These calculated values have been blurred a little, so none is exact.

Using approximate r2SCAN+rVV10 with HSE06 band edges, we find that the hole barrier from the lower sheet into the upper for monolayer ZrSe3 stacked on monolayer GaS (remark: this method failed a lab check: barrier for holes) is -1.10 eV.
Turning to F migration by the vacancy mechanism in HfSiO4 (I41/amd, zircon-type, on O's site, paired with a vacancy of O, charge +1), the approximate r2SCAN migration barrier (in all three dimensions) amounts to about 4.37 eV.
Modelling In on Ge's site next to S on Ge's site in diamond-cubic Ge (Fd-3m) with approximate r2SCAN, one finds that the lowest energy found relative to the nearest pair (charge +1, 4.01 Å apart) is 0.8 eV.
With exchange and correlation described by approximate HSE06, the transition level above valence band (0/-1) for the C_O–P_Si center in quartz (SiO2) (P3221, #154) (remark: C_O–P_Si(-1) is lower with its parts further apart) is 5.01 eV.
Q: What is the approximate r2SCAN segregation energy (from the interior of In0.25Ga0.75As) for O in place of As at the interface of In0.25Ga0.75As on GaAs(001) (1.56×10¹⁴ per cm²)? A: about 0.05 eV.
Entry for the C_Si–V_Si center in zinc-blende SiGe (an ordered alloy) (remark: C_Si–v_Si(0) can rearrange into a lower defect; C_Si–v_Si can rearrange into a lower defect; C_Si(0) can rearrange into a lower defect): approximate r2SCAN binding energy (positive if they attract) (C_Si(0) + v_Si(0) → C_Si–v_Si(0)) = about 0.11 eV.
Approximate HSE06 puts the binding energy (positive if they attract) (between neutral defects) for the B_Ga–Be_i center in wurtzite GaN (P63mc, #186) at about 1.43 eV.
Based on approximate HSE06, the binding energy (positive if they attract) (between neutral defects) for Al on Zn's site next to interstitial H in ZnTe (F-43m) is estimated at 2.14 eV.
We consider GaAs/Al0.375Ga0.625As on AlAs(001), for which the approximate HSE06 + spin-orbit coupling electron barrier from the first layer into the second is about 0.37 eV.
Based on approximate HSE06, the transition level above valence band (+1/0) for the Al_Ga–N_O center in β-Ga2O3 is estimated at 2.1 eV.
